Q: What does ML-HSE06+SOC give for AlₓGa₁₋ₓP (x = 0.25)/InₓGa₁₋ₓP (x = 0.125), pseudomorphic on GaAs(110) (remark: this method failed a lab check)?
A: The electron barrier from the first layer into the second is 0.07 eV.

Task: estimate the ML-HSE06+SOC result for Si0.0625Ge0.9375/Si0.09375Ge0.90625 on GaAs(001) (remark: this method failed a lab check).
Answer: electron barrier from the first layer into the second 0.01 eV